Estimated by a model fitted to DFT

{"compound": "monoclinic HfO2", "space_group": "P21/c", "system": "complex of one Te atom in place of a host O atom and substitutional C on the Hf site at nearest-neighbour separation", "method": "ML-HSE06", "binding energy with pair and constituents neutral [eV]": 3.01}
{"compound": "3C-SiC", "system": "interstitial Fe with charge +3", "method": "ML-predicted HSE06", "migration barrier [eV]": 3.14}
{"compound": "diamond cubic Si", "space_group": "Fd-3m", "system": "Cr atom at an interstitial site beside a Cl_i interstitial", "method": "estimated HSE06", "remark": "shallow levels aren't counted", "ε(+2/+1) referenced to the valence band edge [eV]": 0.28}
{"compound": "wurtzite GaN", "space_group": "P63mc", "system": "indium on the gallium site next to a missing nitrogen atom", "method": "surrogate HSE06", "remark": "shallow levels aren't counted", "(0/-1) level measured from the valence band maximum [eV]": 3.19}
{"compound": "α-Al2O3", "system": "Br_O-K_i complex", "method": "ML-HSE06", "charge-conserving binding energy for Br_O(-1) + K_i(-1) → Br_O–K_i(-2) [eV]": 0.69}
{"compound": "alpha-quartz SiO2", "system": "1NN complex of the Br-on-O substitution with Ge at a site normally held by Si", "method": "estimated HSE06", "remark": "shallow levels aren't counted", "0/-1 charge-state transition energy above the VBM [eV]": 5.52}
{"compound": "monoclinic ZrO2", "system": "C on O's site next to interstitial Fe", "method": "ML-HSE06", "binding energy with pair and constituents neutral [eV]": 2.5}